* Ga2InAs3 [Cc], point defect As_i: ML-DFT-HSE06 (remark: further charges may be stable) (-/0) acceptor level above the valence band 0.88 eV
* CaIn2Se4 [R-3m]: ML-r²SCAN+rVV10 hole effective mass m_p* 1.63 m_e
* ordered Sr0.5Ca0.5GaBi [P2_1/m], (1 0 1) surface: ML-r²SCAN+rVV10 surface energy γ 0.61 J/m2
* Pd7AuBa2 [P4mm]: ML-DFT-r2SCAN plasma energy ħω_p 3.01 eV
* monolayer PtSe2 on Sb(0001): ML-r²SCAN+rVV10 with HSE06 band edges (remark: this method failed a lab check) Φ_Bn 0.41 eV
* PtB [P-1], B and Pt on each other's sites, charge: 0: ML-DFT-r2SCAN energy cost of swapping two nearby atoms 3.97 eV
* GdSiGe [R-3m]: ML-DFT-r2SCAN shear modulus μ 33.1 GPa
* InGaAs2 channel with an amorphous Si0.9Dy0.1O1.95 dielectric: ML-r²SCAN with hybrid band edges (remark: a learned potential made the glass; this method failed a lab check; 4f levels left out) CBO (Si0.9Dy0.1O1.95 − InGaAs2) 4.43 eV
* Li2Fr2GeO4 [P-1], (0 0 1) surface, from the bulk band edges: ML-DFT-HSE06 ionization energy 3.98 eV
* InxGa1−xP (x = 0.875)/Al0.4375Ga0.5625As0.75Sb0.25 heterojunction (substrate: GaAs(001)): ML-HSE06+SOC (remark: this method failed a lab check) VBO (In0.875Ga0.125P − Al0.4375Ga0.5625As0.75Sb0.25) -0.53 eV
* amorphous Ge12As12Se76: ML-DFT-HSE06 (remark: a learned potential made the glass) predicted E_g excluding tail states 2.31 eV
* In0.25Al0.4375Ga0.3125Sb/In0.3125Ga0.6875As0.25Sb0.75 on In0.875Al0.125As(001): ML-HSE06+SOC (remark: this method failed a lab check) VBO (In0.25Al0.4375Ga0.3125Sb − In0.3125Ga0.6875As0.25Sb0.75) -0.01 eV
* PtCaBa4N2O12 [I4/m], point defect Vac_O: ML-DD-RSH-CAM (remark: further charges may be stable) (0/+) donor level above the valence band 2.42 eV
* AlZr4S8 [F-43m], neutral S vacancy, S-rich: ML-DFT-r2SCAN defect formation energy 3.87 eV
* MgCdCu3NiO6 [C2/m]: ML-DFT-HSE06 ε_∞ 4.87
* TiNbO4 [Cmm2]: ML-r²SCAN+U and HSE06 static relative permittivity 48.4
* V3Zr2La3O18 [P1]: ML-r²SCAN+U formation energy per atom -2.97 eV per atom
* Na9FeAu2I3O7 [C2221], (001) surface: ML-DFT-r2SCAN ionization energy 3.95 eV
* SnPt6Sc [P4/mmm]: ML-DFT-r2SCAN plasma energy ħω_p 3.31 eV
* Rh5OF11 [P1]: ML-r²SCAN+U hole effective mass m_p* 8.9 m_e
* In3Al2Si4 [Cmcm]: ML-DFT-r2SCAN intrinsic resistivity at 300 K 25.6 micro-ohm cm
* antifluorite Na2Te(110)/monoclinic InGa3N4(010) [wurtzite (11-20)] heterojunction: ML-r²SCAN+rVV10 with HSE06 band edges VBO (Na2Te − InGa3N4) 0.26 eV
* Al(100) contact to monolayer MoSSe (S side down): ML-r²SCAN+rVV10 unrelaxed work of separation W_sep 0.49 J/m2
* Ni(001) deposited on Mg2SiO4(100): ML-r²SCAN+rVV10 with HSE06 band edges Φ_Bn 3.33 eV
* WZn2CaN4 [Pbca], point defect C_N: an ML model of the study of a defect (r²SCAN, against HSE06's band edges) (remark: further charges may be stable) E_f(defect) at E_F = (E_V + E_C)/2 for the most favorable chemical potentials 2.24 eV
* GaAs0.75P0.25/AlAs on GaAs(001): ML-HSE06+SOC (remark: this method failed a lab check) VBO (GaAs0.75P0.25 − AlAs) 0.52 eV
* Sn(100) on Si3N4(10−10) (α-silicon nitride structure): ML-r²SCAN+rVV10 (remark: this method failed a lab check) interfacial work of separation 1.37 J/m2
* Pt3Mo on amorphous SiO2: ML-DFT-r2SCAN (remark: a learned potential made the glass) unrelaxed work of separation 0.62 J/m2
* YFrS2 [R-3m]: ML-r²SCAN+rVV10, quasi-harmonic to first order average linear CTE at 300 K (r2SCAN) 13.3 10⁻⁶/K
* In0.5Al0.3125Ga0.1875As/InxGa1−xAs (x = 0.5) heterojunction (substrate: In0.5Al0.5As(001)): ML-HSE06+SOC (remark: this method failed a lab check) CBO (In0.5Ga0.5As − In0.5Al0.3125Ga0.1875As) -0.29 eV
* V2CoNiO7 [C2]: ML-r²SCAN+U (remark: without LO-TO splitting) highest phonon wavenumber at q = 0 (without LO–TO splitting) 925 cm-1
* BeMgTe2 [C2/c]: ML-r²SCAN and r²SCAN+rVV10 ε_∞ 7.00